formula	symmetry	theory	electrical resistivity times electron MFP [×10⁻¹⁶ Ω m²]
TiAu4	Pnma	ML-r2SCAN	21
N2SnTi	Fm-3m	ML-r2SCAN	12
MgTa2Al6Ag5Ru3	P4/nmm	ML-r2SCAN	19
Cu3Ga6Mo2Sc9W	P4/mmm	ML-r2SCAN	22
Ca2Pd2Rb2Sn	I4/m	ML-r2SCAN	44
CaLaPo8Sc4	I-4	ML-r2SCAN	63
FeIr2MoNi4Sc2	C2/m	ML-r2SCAN	18
LiScNi2Ge2As4	R3m	ML-r2SCAN	28
CoCuSc6	I4/mmm	ML-r2SCAN	24
AuPd5Zn6	Cmmm	ML-r2SCAN	11
Ga4In3Mg2	P-1	ML-r2SCAN	13
AlGa2La	Cmcm	ML-r2SCAN	25
FeClY4	P2/m	ML-r²SCAN+rVV10	46
MoS2Se2V	P-6m2	ML-r²SCAN+rVV10	203
La6MnAl9Sn15Pt3	P-4m2	ML-r2SCAN	33
AcPd2Sn	R-3m	ML-r2SCAN	13
Fe9Mo2Zr	Cm	ML-r2SCAN	19
Ge3MoPt2	Pmc21	ML-r2SCAN	28
Al3PdP	Pnma	ML-r2SCAN	22
CaNZr3	Pm-3m	ML-r2SCAN	16
C2MoS7V4Y4	I4/mmm	ML-r2SCAN	34
Ca2Cu5La10Zr3	P4/mmm	ML-r2SCAN	24
ZrFe2Pd	Fdd2	ML-r2SCAN	20
Au2Nb3Zn2	Cmmm	ML-r2SCAN	13
ScPd4Sb	C2/m	ML-r2SCAN	14
La2Pd2Y	P4/mbm	ML-r2SCAN	19
Cu4MgU	F-43m	ML-r2SCAN	28
ZrTa2C3	Immm	ML-r2SCAN	10
BCrPd	Pmma	ML-r2SCAN	23
Au4Sb3Sn	Imm2	ML-r2SCAN	13
RhSbTe	P21/c	ML-r2SCAN	127
Co3Ge11MnSc5	P1	ML-r2SCAN	32